# Learned estimates of DFT results for materials that may not exist

Pd5In3 on AlGaN2(000-1)
functional: ML-r2SCAN with HSE06 band edges
remark: this method failed a lab check
Schottky barrier height for electrons: 3.08 eV

interface between yttrium dicarbide and germanium(111)
functional: ML-r2SCAN with HSE06 band edges
remark: this method failed a lab check
Schottky barrier height for electrons: 0.44 eV

interface between YZn and 4H-SiC(0001)
functional: ML-r2SCAN with HSE06 band edges
remark: this method failed a lab check
Schottky barrier height for electrons: 1.24 eV

interface between gadolinium hexaboride and cadmium selenide (000-1)
functional: ML-r2SCAN with HSE06 band edges
remark: this method failed a lab check; 4f levels left out
Schottky barrier height for electrons: -0.06 eV

interface between aluminum and F-terminated diamond(110)
functional: ML-r2SCAN with HSE06 band edges
remark: this method failed a lab check
Schottky barrier height for electrons: 0.75 eV

interface between LaZn4 and Cd2SeTe(001)
functional: ML-r2SCAN with HSE06 band edges
remark: this method failed a lab check
Schottky barrier height for electrons: -0.27 eV

interface between HfSn and silicon(001)
functional: ML-r2SCAN with HSE06 band edges
remark: this method failed a lab check
Schottky barrier height for electrons: 0.29 eV

interface between CuAl and cadmium selenide (000-1)
functional: ML-r2SCAN with HSE06 band edges
remark: this method failed a lab check
Schottky barrier height for electrons: -0.10 eV

interface between Mg2Au and germanium(111)
functional: ML-r2SCAN with HSE06 band edges
remark: this method failed a lab check
Schottky barrier height for electrons: 0.62 eV

interface between AuIn2 and silicon(110)
functional: ML-r2SCAN with HSE06 band edges
remark: this method failed a lab check
Schottky barrier height for electrons: 0.70 eV

PdSn on AlN(000-1)
functional: ML-r2SCAN with HSE06 band edges
remark: this method failed a lab check
Schottky barrier height for electrons: 3.33 eV

LaZn4 on Ge(001)
functional: ML-r2SCAN with HSE06 band edges
remark: this method failed a lab check
Schottky barrier height for electrons: 0.38 eV

interface between ZrNi3 and diamond(001)
functional: ML-r2SCAN with HSE06 band edges
remark: this method failed a lab check
Schottky barrier height for electrons: 4.30 eV

interface between iridium monosilicide and zinc oxide (000-1)
functional: ML-r2SCAN with HSE06 band edges
remark: this method failed a lab check
Schottky barrier height for electrons: 0.21 eV

Ta2AlC on ZnO(10-10)
functional: ML-r2SCAN with HSE06 band edges
remark: this method failed a lab check
Schottky barrier height for electrons: -0.20 eV

interface between gadolinium hexaboride and SiGe(001)
functional: ML-r2SCAN with HSE06 band edges
remark: this method failed a lab check; 4f levels left out
Schottky barrier height for electrons: 0.53 eV